Ga0.5Al0.5Sb/In0.625Al0.375As0.8125Sb0.1875, coherently strained to (110)-oriented InAs / ML-HSE06 + spin-orbit coupling (remark: this method failed a lab check) / hole barrier from the first layer into the second 0.41 eV
Bi3Th (Pm-3m) / ML-r²SCAN / energy of formation -0.44 eV per atom
glassy barium-tellurium-selenium (29 at.% Ba, 15 at.% Te and 56 at.% Se) / ML-r²SCAN+rVV10 (remark: a learned potential made the glass) / Young's modulus 24.4 GPa
Bi2C2Mg7 (P-4m2), temperature: 300 / ML-r²SCAN / mean lattice thermal conductivity with one isotope of each element at 300 K by the Boltzmann equation in r2SCAN 2.87 W/(m K)
interface between Al3Sc (111) and orthorhombic perovskite-type LaGaO3 (010) / ML-r²SCAN+rVV10 with HSE06 band edges / electron barrier 1.99 eV
AuTaS3 (Pnma), Se on Au's site, in the growth that favours it most / ML-r²SCAN+rVV10 with HSE06 band edges (remark: further charges may be stable) / formation energy with Fermi level in mid gap 0.95 eV
glassy Zr-La-Ti-O (cation ratio Zr:La:Ti = 57:24:19) / ML-r²SCAN+rVV10 (remark: a learned potential made the glass) / Young's modulus 118 GPa
ordered BeSiAs0.5P1.5 (C2), C-for-As substitution (C_As) / ML-r²SCAN with HSE06 band edges (remark: further charges may be stable) / transition level above valence band (0/-1) 0.06 eV
interface between Cu (111) and scheelite-type HfGeO4 (112) / ML-r²SCAN+rVV10 (remark: this method failed a lab check) / work of separation 1.57 J/m²
ZnTe0.625S0.375/GaAs, coherently strained to (001)-oriented MgS0.375Se0.625 / ML-HSE06 + spin-orbit coupling (remark: this method failed a lab check) / electron barrier from the first layer into the second -0.54 eV
Al3Au9Bi4Sb12Te32 (C2/m) / ML-r²SCAN+rVV10 / energy of formation -0.15 eV per atom
CaGaIn3 (C2/m) / ML-r²SCAN / bulk modulus 43.5 GPa